Machine-learning estimates, not calculations

We ran ML-HSE06 on the complex formed by Li in an interstitial position and a substitutional Sr impurity at the Mg site in B1 magnesium monoxide and found that its binding energy (positive if they attract) (Sr_Mg(0) + Li_i(+1) → Sr_Mg–Li_i(+1)) is 0 eV.